ML-r2SCAN+rVV10 predicts that C₂₄H₃₁BN₉Tl (R3m) has a ΔHf of -0.05 eV/atom.
ML-r2SCAN+rVV10 gives P₉H₈C₁₂N₃ (Imma) a ΔHf of 0.00 eV/atom.
ML-r2SCAN gives HgMg₂Sb₂ (Cm) a ΔHf of -0.28 eV/atom.
ML-r2SCAN gives Al₁₇Zn₁₂ (P3̄m1) a ΔHf of 0.05 eV/atom.
ML-r2SCAN+rVV10 predicts that Rh2SbTe (P-6m2) has a ΔHf of -0.44 eV/atom.
ML-r2SCAN gives V₃Ta₂O₁₂ (R3̄m) a ΔHf of -2.76 eV/atom.
ML-r2SCAN predicts that CdHg₃Ta₁₈Ti₂ (P4mm) has a ΔHf of 0.04 eV/atom.
ML-r2SCAN gives Y9Mn8Zn16Pd10 (C2/m) a ΔHf of -0.52 eV/atom.